Read every value below as a machine-learned estimate of what the stated method would give, not as a calculation or measurement. Some random noise has been added.

Estimated HSE06 hybrid DFT predicts the binding energy (positive if they attract) (between neutral defects) for P_O–Nb_i in o-hafnium oxide (Pca21, #29) to be 4.3 eV.
The estimated HSE06 hybrid DFT result for the Eb for neutral defects (positive = bound) of the complex formed by phosphorus replacing tin and the iron interstitial in α-SnO (#129) is about 1.6 eV.
In the case of Co on Zn's site next to interstitial Mo in zinc-blende ZnS (F-43m), the E_bind (positive means attraction) for neutral defects from estimated HSE06 hybrid DFT is 2.7 eV.
The estimated HSE06 hybrid DFT prediction for the pair stabilization energy (energy saved by combining two neutral defects into a neutral complex) of a single Ag atom replacing Te immediately neighbouring the As_Mo substitutional defect in MoTe₂ monolayer is about 1.46 eV.
Estimated HSE06 hybrid DFT | C on O's site next to Si on O's site in cubic Y2O3 (Ia-3) | binding energy (positive if they attract) (between neutral defects) | 2.9 eV
Using estimated HSE06 hybrid DFT, we find that the pair binding energy for neutral pair from neutral constituents (positive means attraction) for a nearest-neighbor H$_{O}$–Al$_{i}$ pair in rhombohedral LaAlO$_3$ is about 1.73 eV.
Method: estimated HSE06 hybrid DFT; property: binding energy (positive if they attract) (between neutral defects); structure: the Br–Au complex (Br_N–Au_B) in h-BN; value: 7.4 eV.
According to estimated HSE06 hybrid DFT, the binding energy (positive if they attract) (between neutral defects) for the nitrogen-chlorine pair (N<sub>Sb</sub>–Cl<sub>i</sub>) in gallium antimonide GaSb equals 1.5 eV.
If estimated HSE06 hybrid DFT is used for Cl on S's site next to interstitial Cl in zinc-blende ZnS (F-43m), the resulting binding energy (positive if they attract) (between neutral defects) is about 4.0 eV.
Question: For H on O's site next to interstitial Mo in alpha-SnO (P4/nmm), what is the Eb (energy cost of separating the pair) for neutral pair from neutral constituents in estimated HSE06 hybrid DFT? Answer: 0.9 eV.
In this work, the binding energy for neutral defects (positive = bound) for a vacancy–Nb defect pair (v_O–Nb_i) in α-stannous oxide at the estimated HSE06 hybrid DFT level is 0.9 eV.
The short answer is that the estimated HSE06 hybrid DFT binding energy (positive if they attract) (between neutral defects) for Ca on the Ga site neighboring Cd on the Zn site in InGaZnO4 (P2/m, monoclinic, ordered alloy structure) is about 0.7 eV.
The table lists the estimated HSE06 hybrid DFT Eb for neutral defects (positive = bound) for a defect pair of the Cu vacancy and substitutional Pt on the Cu site (V_Cu–Pt_Cu) in cuprite (red copper oxide) as 1.2 eV.
The estimated HSE06 hybrid DFT pairing energy (neutral pair from neutral constituents, energy released on pairing) for an iron interstitial defect neighboring an oxygen self-interstitial in ceria (CeO2) (Fm-3m) is 2.7 eV.
Density functional theory with estimated HSE06 hybrid DFT puts the complex binding energy (neutral defects, positive = bound) for the scandium–hydrogen complex (Sc_i–H_O) in ceria (cerium(IV) oxide) (Fm-3m) at about 1.8 eV.
Modelling the N_Se-Wᵢ associate in 2H-tungsten diselenide with estimated HSE06 hybrid DFT, one finds that the binding energy (positive if they attract) (between neutral defects) is 1.6 eV.
For a system consisting of Au on Ce's site next to interstitial Ti in ceria (CeO2), the estimated HSE06 hybrid DFT binding energy E_b (> 0 is attractive) for neutral pair from neutral constituents is 5.45 eV.
